Im-3m W(100) on Pmc21 AlGaN2(110) [wurtzite (10-10)], fit 2; ML-r2SCAN+rVV10 with HSE06 band edges (remark: this method failed a lab check); n-type SBH 1.69 eV
MgPd(110) on cubic CdS(100); ML-r2SCAN+rVV10 with HSE06 band edges (remark: this method failed a lab check); n-type SBH 0.31 eV
TiSi2(010) [Cmcm] on WS2(0001); ML-r2SCAN+rVV10 with HSE06 band edges (remark: this method failed a lab check); n-type SBH 0.45 eV
NbB(010) on Zn2V2O7(110); ML-r2SCAN+rVV10 with HSE06 band edges (remark: this method failed a lab check); n-type SBH 0.31 eV
Fm-3m Ag(100) on P-3m1 Ba3MgNb2O9(0001); ML-r2SCAN+rVV10 with HSE06 band edges (remark: this method failed a lab check); n-type SBH 1.56 eV
Al(100) on Sm2O2S(0001), coincidence cell 2; ML-r2SCAN+rVV10 with HSE06 band edges (remark: this method failed a lab check; 4f levels left out); n-type SBH 0.77 eV
Cmcm TiSi2(021) on Pnma Sr2Ge(100); ML-r2SCAN+rVV10 with HSE06 band edges (remark: this method failed a lab check); n-type SBH 0.42 eV
YSb(100) on YScO3(100); ML-r2SCAN+rVV10 with HSE06 band edges (remark: this method failed a lab check); n-type SBH 2.48 eV
Pnma SrNbO3(010) on I-42d ZnSiAs2(101); ML-r2SCAN+rVV10 with HSE06 band edges (remark: this method failed a lab check); n-type SBH 0.78 eV
HfSi(110) on LiO(10-10); ML-r2SCAN+rVV10 with HSE06 band edges (remark: this method failed a lab check); n-type SBH 2.06 eV
1T'-MoTe2(001) on Mg3Sb2(10-11), coincidence cell 2; ML-r2SCAN+rVV10 with HSE06 band edges (remark: this method failed a lab check); n-type SBH 0.77 eV
HfN(100) on SrBi2Ta2O9(100); ML-r2SCAN+rVV10 with HSE06 band edges (remark: this method failed a lab check); n-type SBH 0.70 eV
TiW(111) [bcc (111)] on trigonal Si3N4(10-10); ML-r2SCAN+rVV10 with HSE06 band edges (remark: this method failed a lab check); n-type SBH 3.43 eV
HgIn(01-12) on Sb2S3(100); ML-r2SCAN+rVV10 with HSE06 band edges (remark: this method failed a lab check); n-type SBH 0.24 eV
CuTe(001) on KLaS2(0001); ML-r2SCAN+rVV10 with HSE06 band edges (remark: this method failed a lab check); n-type SBH 3.15 eV
P63/mmc Ru2B3(10-10) on I-42d AgGaSe2(101); ML-r2SCAN+rVV10 with HSE06 band edges (remark: this method failed a lab check); n-type SBH 0.41 eV
bcc W(110) on AlSb(100), coincidence cell 4; ML-r2SCAN+rVV10 with HSE06 band edges (remark: this method failed a lab check); n-type SBH 1.18 eV
CoGa(110) on LuVO4(110); ML-r2SCAN+rVV10 with HSE06 band edges (remark: this method failed a lab check); n-type SBH 0.49 eV
YPt2(100) on Ba4As2O(001); ML-r2SCAN+rVV10 with HSE06 band edges (remark: this method failed a lab check); n-type SBH 0.17 eV
MoSi2(101) on Cu3VSe4(110); ML-r2SCAN+rVV10 with HSE06 band edges (remark: this method failed a lab check); n-type SBH 0.66 eV
Hf3Te2(001) on ZnO(11-20); ML-r2SCAN+rVV10 with HSE06 band edges (remark: this method failed a lab check); n-type SBH 0.37 eV
Pd13Te3(110) on cubic SrZrO3(110); ML-r2SCAN+rVV10 with HSE06 band edges (remark: this method failed a lab check); n-type SBH 1.99 eV
NdCd(110) on ScF3(100); ML-r2SCAN+rVV10 with HSE06 band edges (remark: this method failed a lab check; 4f levels left out); n-type SBH 1.18 eV
MnBi(10-10) on Gd3NbO7(010); ML-r2SCAN+rVV10 with HSE06 band edges (remark: this method failed a lab check; 4f levels left out); n-type SBH 1.09 eV
PrCd(100) on BAs(110); ML-r2SCAN+rVV10 with HSE06 band edges (remark: this method failed a lab check; 4f levels left out); n-type SBH 1.38 eV
LaMg(100) on WO3(001); ML-r2SCAN+rVV10 with HSE06 band edges (remark: this method failed a lab check); n-type SBH -0.99 eV
R-3m Y2C(10-14) on P-6m2 InSe(0001); ML-r2SCAN+rVV10 with HSE06 band edges (remark: this method failed a lab check); n-type SBH 0.61 eV
SrHg(111) on BeO(10-10); ML-r2SCAN+rVV10 with HSE06 band edges (remark: this method failed a lab check); n-type SBH 4.16 eV
PdHg(101) on Ba2MgWO6(110); ML-r2SCAN+rVV10 with HSE06 band edges (remark: this method failed a lab check); n-type SBH 0.99 eV
Ti6O(0001) on BeO(10-10); ML-r2SCAN+rVV10 with HSE06 band edges (remark: this method failed a lab check); n-type SBH 4.55 eV
Cr3C(010) on Li2S(111); ML-r2SCAN+rVV10 with HSE06 band edges (remark: this method failed a lab check); n-type SBH 0.79 eV
TiSi2(001) [Cmcm] on Ca2Ga2O5(010); ML-r2SCAN+rVV10 with HSE06 band edges (remark: this method failed a lab check); n-type SBH 0.55 eV